compound, symmetry, system, functional, remark, result
CoNiPd2, Fm-3m, -, ML-r²SCAN, -, shear modulus 66 GPa
Ba₇Cd₂Hf₄Mn₄O₂₁, I4̄m2, -, ML-r²SCAN, -, electronic permittivity by r2SCAN 4.48
Sb(0001) on MgTiO3(0001) (ilmenite structure), -, -, ML-r2SCAN+rVV10, this method failed a lab check, work of separation 0.38 J/m²
C₇H₁₃EuN₂O₁₂, P1̄, -, ML-r2SCAN+rVV10, -, predicted band gap 0.59 eV
C₁₈H₃₄Sr₄S₂, P1̄, -, ML-r2SCAN+rVV10, -, hole mass 5.8 m_e
AlLu₇O₁₂, P1̄, "interchange of one Al atom and one Lu atom, charge: 0", ML-r²SCAN, -, energy to exchange two nearby atoms 1.84 eV
"amorphous silicon-selenium-sulfur (4 at.% Si, 72 at.% Se and 24 at.% S)", -, -, ML-r2SCAN+rVV10, a learned potential made the glass, formation energy 0.04 eV/atom
HNdO₂, I4/m, -, ML-r²SCAN, -, bulk modulus 94 GPa
"amorphous silicon-antimony-selenium (39 at.% Si, 10 at.% Sb and 51 at.% Se)", -, -, ML-r2SCAN+D3, a learned potential made the glass, formation energy -0.24 eV/atom
a-Ga-La-Hf-O (cation ratio Ga:La:Hf = 48:43:9), -, -, ML-r²SCAN, a learned potential made the glass, static dielectric constant 18.3
ZnGeN2, I-42d, "(101) surface, from the bulk band edges", ML-r²SCAN, -, ionization potential 6.20 eV
NiPt₂Ti₁₂V₆Zn₆, P6̄2m, -, ML-r²SCAN, -, plasma frequency 1.67 eV
Au₁₆Ir₃, C2, -, ML-r²SCAN, -, predicted band gap 0.00 eV
magnesium cyanamide, P6₃/mmc, -, ML-HSE06, -, predicted band gap 5.11 eV
"interface of In₀.₁₂₅Ga₀.₈₇₅As₀.₈₁₂₅P₀.₁₈₇₅ with Zn₀.₅Cd₀.₅Se₀.₆₈₇₅Te₀.₃₁₂₅, (001) orientation, at the in-plane lattice constant of InAs", -, -, ML-HSE06+SOC, this method failed a lab check, electron barrier from the first layer into the second 0.38 eV
In₈La₂Zn, P4/mmm, -, ML-r²SCAN, -, formation energy -0.43 eV per atom